NbO2 (100) with a Ba2In2O5 (100) overlayer by ML-r²SCAN+rVV10 with HSE06 band edges => valence band offset (Ba2In2O5 relative to NbO2) -0.8 eV
MoP on Ga2AsSb(110) by ML-r²SCAN => interfacial energy 1.2 J/m2
amorphous 62Y<sub>2</sub>O<sub>3</sub>·24Nb<sub>2</sub>O<sub>5</sub>·14Al<sub>2</sub>O<sub>3</sub> by ML-HSE (remark: a learned potential made the glass) => predicted energy gap including band tails 4.6 eV
TiTaN3 (Pcca), Ta on Ti's site by ML-HSE (remark: further charges may be stable) => (0/-1) defect level above the top of the valence band 2.1 eV
As3La4PdS10Yb3 (C2/m) by ML-r²SCAN => predicted energy gap 0.0 eV
a-Si17.3Hf16O66.7 by ML-r²SCAN with HSE06's shift (remark: a learned potential made the glass; this method failed a lab check) => predicted E_Tauc 6.0 eV
amorphous Ga84Sc13Ti3 oxynitride with 12% N by ML-HSE (remark: a learned potential made the glass) => predicted energy gap including band tails 3.7 eV
B5Sc3Tl(10-10) surface (P-3m1) by an ML model of the study of adsorption in HSE06 (starting from r²SCAN+rVV10's structures) => HSE06 ΔE_ads(C) 1.7 eV